Machine-learning estimates (not first-principles results)

Q: What does ML-r2SCAN+rVV10 with HSE06 band edges give for I-42d AgGaSe2(103) on P-3m1 Ge2As2Te5(0001)?
A: The VBO (AgGaSe2 relative to Ge2As2Te5) is -0.6 eV.

Task: estimate the ML-r2SCAN+rVV10 with HSE06 band edges result for a film of rhombohedral CdCN2(01-12) on cubic BaSnO3(100).
Answer: VBO (CdCN2 relative to BaSnO3) 1.3 eV

Q: What does ML-r2SCAN+rVV10 with HSE06 band edges give for a film of orthorhombic Ca2SiO4(100) on cubic InP(110), coincidence cell 2?
A: The VBO (Ca2SiO4 relative to InP) is -1.8 eV.

Task: estimate the ML-r2SCAN+rVV10 with HSE06 band edges result for P63mc MgTe(10-10) on P-3m1 La2O3(01-11).
Answer: VBO (MgTe relative to La2O3) 1.5 eV

Task: estimate the ML-r2SCAN+rVV10 with HSE06 band edges result for a film of α-Cr2O3(01-12) on cubic Lu2O3(110).
Answer: VBO (Cr2O3 relative to Lu2O3) 0.6 eV

Task: estimate the ML-r2SCAN+rVV10 with HSE06 band edges result for Fm-3m Cs2SnCl6(110) on P21/c Ca3WO6(010).
Answer: VBO (Cs2SnCl6 relative to Ca3WO6) -1.1 eV

Q: What does ML-r2SCAN+rVV10 with HSE06 band edges give for R-3m Sr3V2O8(0001) on P63mc CdSe(10-10)?
A: The VBO (Sr3V2O8 relative to CdSe) is -1.7 eV.

Q: What does ML-r2SCAN+rVV10 with HSE06 band edges give for Fm-3m KCl(100) on R-3m Bi2Te3(0001)?
A: The VBO (KCl relative to Bi2Te3) is -2.0 eV.